Surrogate-model predictions

2H-WSe2 (P63/mmc), nearest-neighbour pair of the Na_W substitutional defect and P occupying one Se site by ML-HSE06 => energy lowering upon pairing, Na_W(-1) + P_Se(-1) → Na_W–P_Se(-2) 0.16 eV
HfSiO4 (I41/amd), Si_O-W_Hf complex by ML-predicted HSE06 => binding energy for Si_O(0) + W_Hf(+1) → Si_O–W_Hf(+1) 2.2 eV
wurtzite AlN, complex of a carbon interstitial and interstitial manganese by surrogate HSE06 => binding energy of the 0 complex 2.28 eV
α-quartz SiO2, carbon at an oxygen site next to oxygen in place of one silicon atom by surrogate HSE06 => binding energy associated with C_O(0) + O_Si(-1) → C_O–O_Si(-1) 4.82 eV
wurtzite GaN, nearest-neighbor pair of Zr at a Ga site and a Ge_Ga substitution by ML-estimated HSE06 => binding energy (positive if they attract) (Ge_Ga(+1) + Zr_Ga(+1) → Ge_Ga–Zr_Ga(+2)) -0.42 eV
zinc-blende GaAs (F-43m), one Zr atom in place of a host Ga atom in the first coordination shell of a single Mg atom replacing Ga by ML-HSE06 => binding energy in the neutral charge state 1.65 eV
monoclinic Ga2O3, one F atom in an interstitial position next to a single F atom replacing O by surrogate HSE06 => pair binding energy for a Fermi level at mid-gap 1.17 eV
monoclinic HfO2 (P21/c), Se_O-Sr_Hf pair by ML-HSE06 => binding energy (positive if they attract) (Se_O(+2) + Sr_Hf(-2) → Se_O–Sr_Hf(0)) 1.71 eV
diamond cubic Si, S in place of one Si atom next to a Mn interstitial by ML-predicted HSE06 => binding energy, neutral complex from neutral partners 1.5 eV
diamond, Be occupying one C site and the I_C substitutional defect on neighbouring sites by surrogate HSE06 => binding energy (positive if they attract) (Be_C(-1) + I_C(+1) → Be_C–I_C(0)) 5.27 eV
germanium, interstitial Be and F at an interstitial site side by side by surrogate HSE06 => association energy for Be_i(+2) + F_i(-1) → Be_i–F_i(+1) 1.07 eV
rutile TiO2, nearest-neighbor pair of Li replacing a Ti atom and a Ge_Ti substitution by ML-HSE06 => binding energy of the complex formed via Ge_Ti(0) + Li_Ti(-1) → Ge_Ti–Li_Ti(-1) 0.13 eV
α-Al2O3 (R-3c), Be on Al's site next to interstitial N by ML-predicted HSE06 => fixed-charge binding energy (q = +1) 2.17 eV
bromellite (BeO), nearest-neighbour pair of B on the Be sublattice and the Ga_Be substitutional defect by estimated HSE06 => complex binding energy for total charge +2 -0.62 eV
BN (F-43m), As_B-Si_B complex by surrogate HSE06 => complex binding energy with E_F at the valence band's top -1.59 eV
zincite (ZnO), 1NN complex of a single P atom replacing O with a single Zn atom replacing O by surrogate HSE06 => complex binding energy for total charge +1 1.89 eV
orthorhombic Si2N2O, F on O's site next to Mn on Si's site by ML-predicted HSE06 => fixed-charge binding energy for F_O(-1) + Mn_Si(-2) → F_O–Mn_Si(-3) -0.39 eV
cassiterite (SnO2), first-neighbour pair formed by the P-on-O substitution and an extra Li atom between lattice sites by ML-HSE06 => binding energy for all-neutral constituents 1.2 eV
4H-SiC, nearest-neighbour configuration of Al substituting for C and a single N atom replacing C by ML-predicted HSE06 => binding energy (attraction positive) for Al_C(0) + N_C(+1) → Al_C–N_C(+1) 0.37 eV
InGaZnO4 (P2/m), nearest-neighbor pair of a H_i interstitial and Zr on the Zn site, an ordered alloy by ML-estimated HSE06 => fixed-charge binding energy for Zr_Zn(+2) + H_i(+1) → Zr_Zn–H_i(+3) -0.49 eV
litharge-type SnO, one Li atom in an interstitial position next to Y occupying one Sn site by estimated HSE06 => binding energy in the neutral charge state -0.26 eV
HfZrO4 (Pc), Sc_Hf-Sc_Zr pair, an ordered alloy by surrogate HSE06 => binding energy (positive if they attract) (Sc_Hf(+1) + Sc_Zr(0) → Sc_Hf–Sc_Zr(+1)) 0.89 eV
cuprite (Cu2O), Cd substituting for Cu and Hf substituting for Cu side by side by ML-estimated HSE06 => neutral binding energy 0.72 eV
zinc-blende CdTe, complex of a Na_Cd substitution and scandium at a cadmium site by surrogate HSE06 => binding energy (positive if they attract) (Fermi level at mid-gap) 0.31 eV
zinc-blende ZnSe, single Lu atom replacing Zn directly beside a vacant Se site by ML-predicted HSE06 => fixed-charge binding energy (q = +3) -0.67 eV
zinc-blende GaP, complex of Hf occupying one Ga site and one Li atom in place of a host Ga atom at nearest-neighbour separation by ML-predicted HSE06 => pair binding energy for a Fermi level at the conduction band's bottom 0.81 eV
bixbyite Sc2O3, interstitial Mn immediately neighbouring B occupying one Sc site by surrogate HSE06 => Fermi-level-dependent binding energy at the conduction band's bottom 1.45 eV
β-Si3N4, Sr_Si-Sr_Si complex by estimated HSE06 => binding energy (positive if they attract) (Sr_Si(-2) + Sr_Si(-2) → Sr_Si–Sr_Si(-4)) -1.29 eV
bixbyite In2O3, complex of an extra Li atom between lattice sites and one Ge atom in place of a host In atom at nearest-neighbour separation by ML-HSE06 => binding energy (positive if they attract) (Ge_In(+1) + Li_i(+1) → Ge_In–Li_i(+2)) -0.17 eV
rutile GeO2, Li occupying one Ge site as a nearest neighbour of interstitial Cr by ML-predicted HSE06 => complex binding energy, Li_Ge(-1) + Cr_i(+3) → Li_Ge–Cr_i(+2) 3.31 eV
zinc-blende ZnS, Mo on Zn's site next to Se on S's site by ML-estimated HSE06 => pair binding energy (Mo_Zn(0) + Se_S(0) → Mo_Zn–Se_S(0)) 0.27 eV
rhombohedral LaAlO3 (R-3c), nearest-neighbor pair of the Al vacancy and C at an Al site by ML-estimated HSE06 => charge-neutral pair binding energy 4.78 eV